Machine-learning estimates, not calculations

{"compound": "tetragonal MgH2 (110)/zircon-type ZrSiO4 (100)", "method": "ML-estimated r2SCAN+rVV10", "work of separation [J/m²]": 1.3}